Machine-learning estimates, not calculations

Task: estimate the ML-estimated r2SCAN+rVV10 result for a HfSi₂ (021)/PdSi (011) junction.
Answer: work of separation per unit area 2.09 J/m^2

Q: What does ML-estimated r2SCAN+rVV10 give for P4/nmm Ta2Se(001) on F-43m BAs(100) (remark: this method failed a lab check: work of separation)?
A: The work of separation per unit area is 0.28 J/m^2.

Q: What does ML-estimated r2SCAN+rVV10 give for I-42d CuGaSe2(110) on F-43m AlP(110)?
A: The work of separation per unit area is 1.71 J/m^2.

Q: What does ML-estimated r2SCAN+rVV10 give for Pm-3m TmAu(110) on F-43m HfPdSn(110) (remark: this method failed a lab check: work of separation)?
A: The work of separation per unit area is 2.76 J/m^2.

Task: estimate the ML-estimated r2SCAN+rVV10 result for a Mg₂Si (110)/La₃TaO₇ (001) junction.
Answer: work of separation per unit area 1.11 J/m^2

Q: What does ML-estimated r2SCAN+rVV10 give for an α-W (100)/TiTe₂ (0001) junction?
A: The work of separation per unit area is 2.23 J/m^2.

Task: estimate the ML-estimated r2SCAN+rVV10 result for a MgB₂ (10-10)/BaNiF₆ (11-20) junction (remark: this method failed a lab check: work of separation).
Answer: work of separation per unit area 4.41 J/m^2

Q: What does ML-estimated r2SCAN+rVV10 give for a Tb (0001)/Hf₃AlN (010) junction?
A: The work of separation per unit area is 3.24 J/m^2.

Q: What does ML-estimated r2SCAN+rVV10 give for Bi(0001) on ZrO2-ended BaZrO3(001) (cubic perovskite structure) (remark: this method failed a lab check: a work of adhesion's change between two substrates)?
A: The interface separation energy is 0.45 J/m^2.

Q: What does ML-estimated r2SCAN+rVV10 give for a Ti₃AlN (100)/CoAl (110) junction?
A: The work of separation per unit area is 3.44 J/m^2.

Q: What does ML-estimated r2SCAN+rVV10 give for P6/mmm NbB2(10-11) on R-3m RbSmSe2(10-14) (remark: this method failed a lab check: work of separation)?
A: The work of separation per unit area is 0.93 J/m^2.

Q: What does ML-estimated r2SCAN+rVV10 give for a RhSi (110)/HgCdTe₂ (100) [zincblende (110)] junction (remark: this method failed a lab check: work of separation)?
A: The work of separation per unit area is 1.06 J/m^2.